CdMg3Se4 (P-43m), Se on Cd's site; ML-DD-RSH-CAM (remark: further charges may be stable); (+/0) donor level above the valence band: 1.29 eV
amorphous La0.13Se0.51S0.36; ML-r²SCAN+rVV10 (remark: a learned potential made the glass); energy of formation ΔE_f: -0.37 eV per atom
Gd2Al2TlCuS7 (Cc), (211) surface, from the bulk band edges; ML-HSE06 hybrid DFT; IP: 6.22 eV
CaSb2O6 (11-20) [P-31m]/CaS (100) [Fm-3m] junction; ML-r²SCAN+rVV10 (remark: this method failed a lab check); interfacial work of separation: 1.08 J/m²
Ba2RbKGe4Te (P-42m, #111); ML-r²SCAN+rVV10; shear modulus: 11.1 GPa
V3ZrOF17 (I41/amd, #141); ML-r²SCAN+U+rVV10; estimated band-gap energy: 3.17 eV
crystalline Ti3Tl gate electrode on a-ZrO2, with 7 interfacial O atoms per nm²; ML-r2SCAN meta-GGA (remark: a learned potential made the glass); unrelaxed interfacial separation energy per unit area: 3.50 J/m²
Ta4ZnTe4Se4 (F-43m, #216); ML-r²SCAN+rVV10; incompressibility: 67 GPa
TiMgGd2O6 (R3, #146); ML-HSE06 hybrid DFT; electronic contribution to the dielectric constant: 4.19
PbTiO4 (I41/a); ML-r2SCAN meta-GGA; effective mass of a hole (m*_h): 2.88 m₀
amorphous Ge0.39Se0.44S0.17; ML-r²SCAN+rVV10 (remark: a learned potential made the glass); elastic modulus: 21.8 GPa
R-3m B(01-12) on R-3m RbHoS2(0001); ML-r²SCAN+rVV10 with HSE06 band edges (remark: 4f levels left out); ΔE_v (B relative to RbHoS2): -0.72 eV
amorphous Ge0.14As0.13Te0.58Se0.15; an ML model of a learned potential; density ρ: 5.12 g cm⁻³
LiBr (100) [Fm-3m]/AlPO4 (0001) [P3121] junction; ML-r²SCAN+rVV10 (remark: this method failed a lab check); interfacial work of separation: 1.02 J/m²
amorphous B62Ni38; ML-r2SCAN meta-GGA (remark: a learned potential made the glass); density ρ: 6.33 g cm⁻³
ReV4Si3 (I4/mcm, #140); ML-r2SCAN meta-GGA; bare plasma frequency ω_pl: 2.12 eV
Sb (R-3m, #166), dilute Ti impurity; ML-r²SCAN+rVV10; enthalpy of dissolution of the solute from its elemental form: 0.70 eV
Y2InO4 (Fd-3m); ML-HSE06 hybrid DFT; estimated band-gap energy: 0.07 eV
amorphous Ge0.5Ga0.28Zn0.22O1.64; ML-r²SCAN+rVV10 (remark: a learned potential made the glass); elastic modulus: 78 GPa
amorphous As35In20Se45; ML-r²SCAN with HSE06's shift (remark: a learned potential made the glass; this method failed a lab check); estimated Tauc gap energy E_T: 1.19 eV
K3Li2GaMo4O16 (I-42d); ML-r2SCAN meta-GGA; effective mass of electrons: 6.9 m₀
Y6NiBi2 (P-62m), (11-20) surface; ML-RPBE; OH adsorption energy (RPBE): -2.58 eV
Mg2WO7Te (P21, #4); ML-HSE06 hybrid DFT; ΔH_f: -2.14 eV per atom
amorphous Ge76Mg24 oxynitride with 40% N; ML-HSE06 hybrid DFT (remark: a learned potential made the glass); estimated E_gap (incl. tail states): 3.47 eV